ML-r²SCAN gives a neutral vacancy on the O sublattice in Y2ZnO4 (Fd-3m, No. 227) (under oxygen-rich conditions) an E_form of 5.72 eV.
ML-r²SCAN gives a neutral vacancy on the Ga sublattice in GaTi3As2 (P63/mmc, No. 194) (under gallium-rich conditions) an E_form of 2.14 eV.
ML-r2SCAN+rVV10 gives a neutral vacancy on the Sc sublattice in Sc3BiSe6 (P21/m, No. 11) (under scandium-rich conditions) an E_form of 6.90 eV.
ML-r²SCAN predicts that a neutral vacancy on the C sublattice in Sc3MgC2 (P63/mmc, No. 194) (under carbon-rich conditions) has an E_form of 1.64 eV.
ML-r²SCAN gives a neutral vacancy on the Ba sublattice in CaBaSi (Pnma, No. 62) (under barium-rich conditions) an E_form of 2.52 eV.
ML-r²SCAN gives a neutral O vacancy in Sr2GaVO5 (Ima2) (O-rich) an E_form of 4.65 eV.
ML-r²SCAN predicts that a neutral O vacancy in RaAu5V2O12 (C2) (O-rich) has an E_form of 1.41 eV.
ML-r²SCAN predicts that a neutral vacancy on the Ga sublattice in GaScMnS4 (Pnma, No. 62) (under gallium-rich conditions) has an E_form of 3.60 eV.
ML-r²SCAN gives a neutral S vacancy in Cu2SiS3 (Cmc21) (S-rich) an E_form of 2.58 eV.
ML-r²SCAN predicts that a neutral vacancy on the Sn sublattice in ISn3 (R-3m, No. 166) (under tin-rich conditions) has an E_form of 0.53 eV.
ML-r²SCAN predicts that a neutral vacancy on the Ge sublattice in Rh7Er4Ge6 (Im-3m, No. 229) (under germanium-rich conditions) has an E_form of 2.89 eV.
ML-r²SCAN predicts that a neutral N vacancy in Sr3Ga3N5 (C2/c) (N-rich) has an E_form of 2.30 eV.
ML-r²SCAN gives a neutral C vacancy in Co17Mg15C16 (I-43m) (C-rich) an E_form of 0.36 eV.
ML-r²SCAN gives a neutral vacancy on the Si sublattice in Th4Si3S (I4/mmm, No. 139) (under silicon-rich conditions) an E_form of 2.60 eV.
ML-r2SCAN+U predicts that a neutral Fe vacancy in Li7Ni5Fe6S24 (C2) (Fe-rich) has an E_form of 2.24 eV.
ML-r²SCAN predicts that a neutral vacancy on the Y sublattice in Mg4Ru3FeY2 (P-4m2, No. 115) (under yttrium-rich conditions) has an E_form of 3.67 eV.
ML-r²SCAN gives a neutral vacancy on the O sublattice in La5As2Ir3PdO3 (P-4m2, No. 115) (under oxygen-rich conditions) an E_form of 6.16 eV.
ML-r²SCAN gives a neutral vacancy on the B sublattice in GaHf4B2 (P63/mmc, No. 194) (under boron-rich conditions) an E_form of 2.61 eV.
ML-r²SCAN gives a neutral vacancy on the Mg sublattice in TlMg10YNa (P-6m2, No. 187) (under magnesium-rich conditions) an E_form of 0.59 eV.
ML-r2SCAN+rVV10 gives a neutral vacancy on the Se sublattice in ordered Mg0.8Zn0.2Se (P3m1, No. 156) (under selenium-rich conditions) an E_form of 3.93 eV.
ML-r²SCAN predicts that a neutral vacancy on the Au sublattice in Ga3AuMg (P21/m, No. 11) (under gold-rich conditions) has an E_form of 1.14 eV.
ML-r²SCAN predicts that a neutral vacancy on the Y sublattice in Y6Si3SeS2 (C2/m, No. 12) (under yttrium-rich conditions) has an E_form of 4.81 eV.
ML-r²SCAN predicts that a neutral Gd vacancy in GdMo2As6 (Immm) (Gd-rich) has an E_form of 4.51 eV.
ML-r²SCAN predicts that a neutral Ag vacancy in Ag2Cd2O3 (I41/amd) (Ag-rich) has an E_form of 0.89 eV.